# Neural-network predictions for real and hypothetical materials

With ML-DFT-r2SCAN, we obtain for CaAl2O4 (P21/m) a band gap Eg neglecting spin-orbit coupling (r2SCAN) of 5.80 eV.
With ML-DFT-r2SCAN, we obtain for P12H16S2 (Pc, #7) a band gap Eg neglecting spin-orbit coupling (r2SCAN) of 3.19 eV.
With ML-DFT-r2SCAN, we obtain for CaP6O4(AsO4)4 (P-1, #2) a band gap Eg neglecting spin-orbit coupling (r2SCAN) of 4.84 eV.
Calculations on LiHgPaO5 (C2/c, #15) with ML-DFT-r2SCAN yield a band gap Eg neglecting spin-orbit coupling (r2SCAN) of 1.40 eV.
With ML-DFT-r2SCAN, we obtain for K4BaGe3Se10 (P21, #4) a band gap Eg neglecting spin-orbit coupling (r2SCAN) of 1.88 eV.
With ML-DFT-r2SCAN, we obtain for SrPdTeO6 (P312, #149) a band gap Eg neglecting spin-orbit coupling (r2SCAN) of 2.15 eV.
With ML-DFT-r2SCAN, we obtain for Fr2KH3 (Immm, #71) a band gap Eg neglecting spin-orbit coupling (r2SCAN) of 2.47 eV.
Calculations on Rb2AuCl5 (I4mm, #107) with ML-DFT-r2SCAN yield a band gap Eg neglecting spin-orbit coupling (r2SCAN) of 1.01 eV.
With ML-DFT-r2SCAN, we obtain for Y4Ir4O11 (P1) a band gap Eg neglecting spin-orbit coupling (r2SCAN) of 1.04 eV.
With ML-DFT-r2SCAN, we obtain for Lu2Ag9RhF18 (Pna21, #33) a band gap Eg neglecting spin-orbit coupling (r2SCAN) of 1.23 eV.
With ML-DFT-r2SCAN, we obtain for NaLiLa2Se4 (Cmcm) a band gap Eg neglecting spin-orbit coupling (r2SCAN) of 1.94 eV.
Calculations on ordered K0.5Rb0.5TlCl4 (I-4, #82) with ML-DFT-r2SCAN yield a band gap Eg neglecting spin-orbit coupling (r2SCAN) of 2.89 eV.
With ML-DFT-r2SCAN, we obtain for Rb4CaF6 (R-3c, #167) a band gap Eg neglecting spin-orbit coupling (r2SCAN) of 6.69 eV.
Calculations on SrLaAgTe3 (Cmcm, #63) with ML-DFT-r2SCAN yield a band gap Eg neglecting spin-orbit coupling (r2SCAN) of 1.32 eV.
With ML-DFT-r2SCAN, we obtain for ordered K0.5Na0.5ScBr4 (P2/m, #10) a band gap Eg neglecting spin-orbit coupling (r2SCAN) of 2.91 eV.
Calculations on BiGa2Se4 (P4/nnc) with ML-DFT-r2SCAN yield a band gap Eg neglecting spin-orbit coupling (r2SCAN) of 2.31 eV.
Calculations on Rb4Sr3I10 (I4/mmm, #139) with ML-DFT-r2SCAN yield a band gap Eg neglecting spin-orbit coupling (r2SCAN) of 4.22 eV.
With ML-DFT-r2SCAN, we obtain for ordered AgInTe1.5Se0.5 (C2, #5) a band gap Eg neglecting spin-orbit coupling (r2SCAN) of 0.51 eV.
Calculations on YI2 (P21/m) with ML-DFT-r2SCAN yield a band gap Eg neglecting spin-orbit coupling (r2SCAN) of 0.48 eV.
With ML-DFT-r2SCAN, we obtain for C5F9O4PS (Pna21, #33) a band gap Eg neglecting spin-orbit coupling (r2SCAN) of 5.53 eV.
Calculations on Ca3Sr2Si2N6 (C2/c) with ML-DFT-r2SCAN yield a band gap Eg neglecting spin-orbit coupling (r2SCAN) of 2.48 eV.
With ML-DFT-r2SCAN, we obtain for KSr4SbO7 (P63mc, #186) a band gap Eg neglecting spin-orbit coupling (r2SCAN) of 3.09 eV.
Calculations on FrSrGe3SbO7 (C2) with ML-DFT-r2SCAN yield a band gap Eg neglecting spin-orbit coupling (r2SCAN) of 2.79 eV.
With ML-DFT-r2SCAN, we obtain for SrMgAl2O5 (P21/c, #14) a band gap Eg neglecting spin-orbit coupling (r2SCAN) of 4.84 eV.